crystal  symmetry  case  method  remark  result
RhFeLiSi3  P-3m1, no. 164  -  ML-DFT (r2SCAN)  -  B0 128 GPa
Ba3MgSi8O8N8  P1  -  ML-DFT (r2SCAN)  -  effective mass of holes 3 m₀
Pb(001) bonded to MgF2(101) (rutile structure)  -  -  ML-r²SCAN+rVV10 with HSE06 band edges  -  electron barrier height 2.7 eV
amorphous BSmO3 deposited on 4H-SiC  -  -  ML-r²SCAN with hybrid band edges  a learned potential made the glass; this method failed a lab check; 4f levels left out  electron barrier from 4H-SiC into BSmO3 1.2 eV
CoGa5ZrSr2Ge2(10-17) surface  R-3m, no. 166  -  ML-DFT (r2SCAN)  -  work function φ 3.6 eV
ZnCa2BaF8  P2/m, no. 10  -  ML-DFT (r2SCAN)  -  predicted bandgap energy 6.2 eV
GaSr2TlO5  Ima2, no. 46  -  ML-hybrid DFT (HSE06)  -  heat of formation -2.0 eV/atom
Zn5In4Ga4S17  I-4  -  ML-r²SCAN+rVV10  -  G 27 GPa
SnCa2O2S2  C2/m, no. 12  -  ML-DFT (r2SCAN)  -  effective mass of holes 1.1 m₀
β-Al1.5In0.25Ga0.25O3/β-AlGaO3 interface on a (−201) β-Al0.75Ga1.25O3 substrate  -  -  an ML model of a dielectric-dependent hybrid + SOC  this method failed a lab check  hole barrier from β-Al1.5In0.25Ga0.25O3 into β-AlGaO3 0.1 eV
Pd(111) on KTaO3(110) (cubic perovskite structure)  -  -  ML-r²SCAN+rVV10  this method failed a lab check  ideal work of separation 0.9 J m⁻²
SbPS4  P-1  N on S's site  ML-hybrid DFT (HSE06)  further charges may be stable  acceptor ionization energy (0/-1) 0.5 eV